These calculated values have been blurred a little, so none is exact

At the approximate HSE06 level, the V_O-V_O complex in HfO2 in Pca21 shows a +1/0 level relative to the VBM of 3.86 eV.